Compound, Functional, Unrelaxed separation energy per unit area [J m⁻²]
HfTe2–ML GaTe interface, ML-r2SCAN+rVV10, 0.2
monolayer HfSe2 on Sc(10-10), ML-r2SCAN+rVV10, 2.2
TiS2–ML ZrSe2 interface, ML-r2SCAN+rVV10, 0.2
monolayer Bi2Te3 on Pd(111), ML-r2SCAN+rVV10, 1.9
Ir(100)–ML MoSi2N4 interface, ML-r2SCAN+rVV10, 0.5
monolayer BiOCl on CuZn(110), ML-r2SCAN+rVV10, 0.3
monolayer GeS on VS2, ML-r2SCAN+rVV10, 0.3
Ru(10-10)–ML PtS2 interface, ML-r2SCAN+rVV10, 3.4
ZrSiSe–ML SnSe interface, ML-r2SCAN+rVV10, 0.4
VS2–ML MoS2 interface, ML-r2SCAN+rVV10, 0.3
Ir(100)–ML HfSe2 interface, ML-r2SCAN+rVV10, 1.5
Ru(11-20)–ML WSe2 interface, ML-r2SCAN+rVV10, 1.4
monolayer Bi2Te3 on Sb(0001), ML-r2SCAN+rVV10, 0.3
monolayer ZrSe2 on Nb2CS2, ML-r2SCAN+rVV10, 0.3
monolayer InSe on PdTe2, ML-r2SCAN+rVV10, 0.3
CoSi2(110)–ML h-BN interface, ML-r2SCAN+rVV10, 0.3